Machine-learning estimates, not calculations

The complex formed by interstitial Ni and interstitial Co in baddeleyite (ZrO2) was studied in estimated DFT-HSE06, where its binding energy (neutral pair from neutral constituents, isolated defects minus complex) equals 0.38 eV. The complex formed by interstitial N and Hf-site Sr in HfSiO4 (space group I41/amd) was studied in ML-predicted DFT-HSE06, where its binding energy (Sr_{Hf}′ + N_{i}•• → (Sr_{Hf}–N_{i})•, isolated defects minus complex) equals 2.86 eV. The complex formed by an As monovacancy and As-site F in CuAu-I ordered InGaAs2 (ordered alloy) was studied in estimated DFT-HSE06, where its binding energy (F_{As}•• + V_{As}• → (F_{As}–V_{As})•••, isolated defects minus complex) equals -0.16 eV. Within ML-estimated DFT-HSE06, the complex formed by Ti-site Ta and Ti-site Hf in anatase TiO2 (space group I41/amd) is found to have a binding energy (neutral pair from neutral constituents, isolated defects minus complex) of -0.05 eV. The complex formed by interstitial C and Hf-site Sn in monoclinic HfO2 was studied in surrogate DFT-HSE06, where its binding energy (Fermi level at the host's own trapped hole's level, isolated defects minus complex) equals 0.08 eV. Within surrogate DFT-HSE06, the complex formed by Ga-site Mn and Ga-site Mn in wurtzite GaN is found to have a binding energy (Mn_{Ga}× + Mn_{Ga}× → (Mn_{Ga}–Mn_{Ga})×, isolated defects minus complex) of 0.56 eV. Al on Si's site next to interstitial O in α-quartz SiO2 (space group P3221) was studied in surrogate DFT-HSE06, where its binding energy (neutral pair from neutral constituents, isolated defects minus complex) equals 1.67 eV. The complex formed by C-site Ta and C-site B in 4H-SiC (space group P63mc) was studied in ML-estimated DFT-HSE06, where its binding energy (neutral pair from neutral constituents, isolated defects minus complex) equals 2.83 eV. Within ML-estimated DFT-HSE06, the complex formed by Ge-site In and Si-site Ga in zinc-blende SiGe (space group F-43m) (ordered alloy) is found to have a binding energy (Ga_{Si}′ + In_{Ge}′ + 2 h⁺ → (Ga_{Si}–In_{Ge})×, isolated defects minus complex) of 0 eV. Interstitial K next to interstitial Li in CaF2 (space group Fm-3m) was studied in estimated DFT-HSE06, where its binding energy (Fermi level in the middle of the gap, isolated defects minus complex) equals -0.32 eV. Within ML-DFT-HSE06, the complex formed by Al-site Ge and La-site Ca in rhombohedral LaAlO3 is found to have a binding energy (Fermi level at the valence band maximum, isolated defects minus complex) of -0.09 eV. Within ML-DFT-HSE06, the complex formed by Zn on a lattice site and As on a lattice site in diamond-cubic Ge is found to have a binding energy (As_{Ge}• + Zn_{Ge}′′ → (As_{Ge}–Zn_{Ge})′, isolated defects minus complex) of 0.87 eV. N on C's site next to O on C's site in C (space group Fd-3m) was studied in ML-DFT-HSE06, where its binding energy (N_{C}• + O_{C}× → (N_{C}–O_{C})•, isolated defects minus complex) equals 2.51 eV. Within ML-estimated DFT-HSE06, the complex formed by interstitial Be and N-site O in hexagonal BN is found to have a binding energy (O_{N}× + Be_{i}× → (O_{N}–Be_{i})×, isolated defects minus complex) of 0.77 eV. Within estimated DFT-HSE06, In on Y's site next to interstitial O in cubic Y2O3 (space group Ia-3) is found to have a binding energy (neutral pair from neutral constituents, isolated defects minus complex) of 0.13 eV. Ge on Ga's site next to Y on Ga's site in beta-Ga2O3 (space group C2/m) was studied in ML-estimated DFT-HSE06, where its binding energy (neutral pair from neutral constituents, isolated defects minus complex) equals 0.05 eV. Al on Sn's site next to Na on Sn's site in rutile SnO2 (space group P42/mnm) was studied in surrogate DFT-HSE06, where its binding energy (Al_{Sn}× + Na_{Sn}′ → (Al_{Sn}–Na_{Sn})′, isolated defects minus complex) equals 1.19 eV. The complex formed by interstitial Cr and O-site S in α-SnO (space group P4/nmm) was studied in ML-DFT-HSE06, where its binding energy (neutral pair from neutral constituents, isolated defects minus complex) equals 0.11 eV. Within ML-predicted DFT-HSE06, the complex formed by a N monovacancy and Si-site La in β-Si3N4 (space group P63/m) is found to have a binding energy (La_{Si}′ + V_{N}• → (La_{Si}–V_{N})×, isolated defects minus complex) of 3.35 eV. The complex formed by a Si monovacancy and Si-site Sn in zircon-type ZrSiO4 was studied in surrogate DFT-HSE06, where its binding energy (neutral pair from neutral constituents, isolated defects minus complex) equals 0.58 eV. Within ML-estimated DFT-HSE06, the complex formed by Al-site Li and N-site As in 2H-AlN is found to have a binding energy (As_{N}••• + Li_{Al}• → (As_{N}–Li_{Al})••••, isolated defects minus complex) of 5.48 eV. The complex formed by interstitial Li and Hf-site Zn in HfZrO4 (space group Pc) (ordered alloy) was studied in surrogate DFT-HSE06, where its binding energy (Zn_{Hf}′′ + Li_{i}′ → (Zn_{Hf}–Li_{i})′′′, isolated defects minus complex) equals 1.04 eV. Within estimated DFT-HSE06, B on In's site next to Cl on O's site in bixbyite In2O3 (space group Ia-3) is found to have a binding energy (B_{In}× + Cl_{O}• → (B_{In}–Cl_{O})•, isolated defects minus complex) of 0.91 eV. Within estimated DFT-HSE06, a Ge-vacancy complex in diamond cubic Si (space group Fd-3m) is found to have a binding energy (Ge_{Si}× + V_{Si}× → (Ge_{Si}–V_{Si})×, isolated defects minus complex) of 0.43 eV. Within ML-estimated DFT-HSE06, interstitial H next to interstitial Zn in wurtzite ZnO (space group P63mc) is found to have a binding energy (Fermi level at the valence band maximum, isolated defects minus complex) of -0.88 eV. Within ML-estimated DFT-HSE06, the complex formed by an O monovacancy and O-site Si in InGaZnO4 (space group P2/m) (ordered alloy) is found to have a binding energy (neutral pair from neutral constituents, isolated defects minus complex) of 1.92 eV. Within ML-DFT-HSE06, Te on O's site next to interstitial Cl in alpha-quartz GeO2 (space group P3121) is found to have a binding energy (neutral pair from neutral constituents, isolated defects minus complex) of 0.75 eV. The complex formed by S-site N and Mo-site La in 2H-MoS2 was studied in ML-estimated DFT-HSE06, where its binding energy (La_{Mo}′ + N_{S}× → (La_{Mo}–N_{S})′, isolated defects minus complex) equals 0.62 eV. The complex formed by interstitial Co and Sb-site Te in zinc-blende GaSb was studied in ML-predicted DFT-HSE06, where its binding energy (neutral pair from neutral constituents, isolated defects minus complex) equals 0 eV. The complex formed by an O monovacancy and Sc-site B in cubic Sc2O3 was studied in estimated DFT-HSE06, where its binding energy (Fermi level at the conduction band minimum, isolated defects minus complex) equals 0.69 eV. Within estimated DFT-HSE06, the complex formed by W-site Zn and S-site O in tungstenite (WS2) (space group P63/mmc) is found to have a binding energy (O_{S}× + Zn_{W}′ → (O_{S}–Zn_{W})′, isolated defects minus complex) of 0.38 eV.